Machine-learning estimates, not calculations

1. monoclinic HfO2 (P21/c), As atom occupying a Hf site next to Si substituting for Hf: estimated HSE06 (remark: shallow levels aren't counted) -1/-3 level below the conduction band minimum 0.89 eV
2. ZnS (F-43m), migration of interstitial Mo, zinc-blende, charge 0: ML-r2SCAN migration barrier 1.04 eV
3. 3C-SiC (F-43m), In_C-Ru_Si pair: surrogate HSE06 binding energy (positive if they attract) (In_C(-1) + Ru_Si(+1) → In_C–Ru_Si(0)) 1.59 eV
4. wurtzite AlN, Be in place of one Al atom paired with interstitial Cl: ML-HSE06 pair binding energy (Be_Al(-1) + Cl_i(+1) → Be_Al–Cl_i(0)) 1.8 eV
5. rutile SnO2 (P42/mnm), Re on the Sn sublattice as a nearest neighbour of Sb substituting for Sn: estimated HSE06 equilibrium binding energy at the conduction band's bottom -0.27 eV
6. wurtzite GaN (P63mc), nearest-neighbour configuration of a single Ge atom replacing Ga and Ca occupying one Ga site: surrogate HSE06 E_B (neutral) 3.27 eV
7. orthorhombic Si2N2O, Na substituting for Si as a nearest neighbour of Se on the O sublattice: ML-predicted HSE06 charge-neutral pair binding energy 3.29 eV
8. fluorite CaF2, Ca_i-Mn_i pair: surrogate HSE06 (remark: shallow levels aren't counted) depth of the +4/+3 level below the CBM 5.72 eV